Surrogate-model predictions

crystal & method & work of separation W$_{sep}$ [J m⁻²] \\
\hline
tetragonal NbPd$_{3}$(101)/δ-NbN(100) & estimated r2SCAN+rVV10 & 3.06 \\